Machine-learning estimates, not calculations

ML-estimated r2SCAN+rVV10 predicts that R32 Ni3S2(10-11) on R-3m CuGaO2(01-12) (remark: this method failed a lab check: work of separation) has a W<sub>sep</sub> of 0.94 J/m². ML-estimated r2SCAN+rVV10 gives P-6m2 TaN(10-11) on R-3m RbHoO2(10-11) (remark: this method failed a lab check: work of separation) a W<sub>sep</sub> of 0.86 J/m². ML-estimated r2SCAN+rVV10 gives Ni<sub>3</sub>Se<sub>2</sub>(10-11) deposited on Nb<sub>5</sub>Te<sub>4</sub>(110) a W<sub>sep</sub> of 0.69 J/m². ML-estimated r2SCAN+rVV10 predicts that Cr<sub>2</sub>O<sub>3</sub>(0001) deposited on cubic C(100) has a W<sub>sep</sub> of 3.43 J/m². ML-estimated r2SCAN+rVV10 predicts that Fm-3m Ag(111) on Cmcm TiSi2(021) has a W<sub>sep</sub> of 2.01 J/m². ML-estimated r2SCAN+rVV10 predicts that CuInO<sub>2</sub>(11-20) deposited on NdOCl(001) has a W<sub>sep</sub> of 0.57 J/m². ML-estimated r2SCAN+rVV10 predicts that NdScO<sub>3</sub>(001) deposited on ZnSnP<sub>2</sub>(110) has a W<sub>sep</sub> of 1.28 J/m². ML-estimated r2SCAN+rVV10 gives SrPd<sub>5</sub>(10-10) deposited on Y<sub>2</sub>Si<sub>2</sub>O<sub>7</sub>(010) (remark: this method failed a lab check: work of separation) a W<sub>sep</sub> of 1.19 J/m².